Machine-learning estimates for real and hypothetical materials:

Compound	Theory	Remark	Threshold shift [V]
a-SiO2/(Sm,Y)Ox/a-HfO2 (Sm:Y = 75:25 in the interlayer)	ML-r2SCAN	a learned potential made the glass; this method failed a lab check; the HfO2 is largely crystalline	-0.48
a-SiO2/(B,Gd)Ox/a-HfO2 (B:Gd = 75:25 in the interlayer)	ML-r2SCAN	a learned potential made the glass; this method failed a lab check; the HfO2 is largely crystalline	-0.26
a-SiO2/(Be,Mo)Ox/a-HfO2 (Be:Mo = 75:25 in the interlayer)	ML-r2SCAN	a learned potential made the glass; this method failed a lab check; the HfO2 is largely crystalline	0.08
a-SiO2/(Ra,Ce)Ox/a-HfO2 (Ra:Ce = 75:25 in the interlayer)	ML-r2SCAN	a learned potential made the glass; this method failed a lab check; the HfO2 is largely crystalline	-0.91
a-SiO2/(Hg,Y)Ox/a-HfO2 (Hg:Y = 50:50 in the interlayer)	ML-r2SCAN	a learned potential made the glass; this method failed a lab check; the HfO2 is largely crystalline	-0.69
a-SiO2/(Mo,Zr)Ox/a-HfO2 (Mo:Zr = 50:50 in the interlayer)	ML-r2SCAN	a learned potential made the glass; this method failed a lab check; the HfO2 is largely crystalline	-0.18
amorphous SiO2/HfO2 with an oxide layer of 50% Be and 50% Te	ML-r2SCAN	a learned potential made the glass; this method failed a lab check; the HfO2 is largely crystalline	-0.42
a-SiO2/gallium oxide/a-HfO2 heterostructure with an interlayer cation sheet density of 10.9×10¹⁴ cm⁻²	ML-r2SCAN	a learned potential made the glass; this method failed a lab check; the HfO2 is largely crystalline	0.13